Surrogate-model predictions

Compound	Space group	System	Method	Remark	Result
monoclinic HfO2	P21/c	Mo on Hf's site next to Sr on Hf's site	surrogate DFT-HSE06	-	complex binding energy (energy cost of separating the pair) for (Mo_{Hf}-Sr_{Hf})′′′ formed from Mo_{Hf}′ + Sr_{Hf}′′ -0.34 eV
BAs	F-43m, No. 216	interstitial hydrogen (H_{i}) diffusion, zinc-blende, q = +1	surrogate DFT-r2SCAN	-	migration barrier 0.68 eV
ZnO	-	carbon interstitial adjacent to a strontium atom occupying a zinc lattice site	ML-predicted DFT-HSE06	-	complex binding energy (energy cost of separating the pair) for E_F at the VBM 0.17 eV
wurtzite AlN	P63mc	Fe on Al's site next to Ga on Al's site	ML-DFT-HSE06	-	complex binding energy (energy cost of separating the pair) for neutral defects -0.02 eV
GaN	-	copper interstitial adjacent to a silicon atom occupying a gallium lattice site	ML-DFT-HSE06	shallow levels aren't counted	(3+/2+) level relative to the valence band maximum 0.02 eV
WS2	P63/mmc	Ta migration by the interstitial mechanism, bulk 2H, charge +1	ML-predicted DFT-r2SCAN	-	migration barrier 1.34 eV
C	Fd-3m, No. 227	interstitial iron (Fe_{i}) diffusion, diamond-cubic, q = +2	ML-predicted DFT-HSE06	-	migration barrier 2.22 eV
corundum (Al2O3)	-	hydrogen interstitial adjacent to a rhenium atom occupying an aluminum lattice site	surrogate DFT-HSE06	-	complex binding energy (energy cost of separating the pair) for neutral defects 2.08 eV
rutile SnO2	P42/mnm	Ti on Sn's site next to Zn on Sn's site	ML-estimated DFT-HSE06	-	complex binding energy (energy cost of separating the pair) for (Ti_{Sn}-Zn_{Sn})• formed from Ti_{Sn}× + Zn_{Sn}• 0.7 eV
beta-Ga2O3	C2/m	Se on O's site next to interstitial Fe	ML-estimated DFT-HSE06	-	complex binding energy (energy cost of separating the pair) for (Se_{O}-Fe_{i})• formed from Se_{O}× + Fe_{i}• 0.04 eV
HfZrO4	Pc, No. 7	iron atom occupying a zirconium lattice site adjacent to a carbon atom occupying an oxygen lattice site, compositionally ordered alloy	ML-estimated DFT-HSE06	shallow levels aren't counted	donor ionization energy (+/0) 2.19 eV
alpha-quartz SiO2	-	rhenium atom occupying a silicon lattice site adjacent to a sodium atom occupying a silicon lattice site	ML-DFT-HSE06	-	complex binding energy (energy cost of separating the pair) for E_F at the CBM -0.81 eV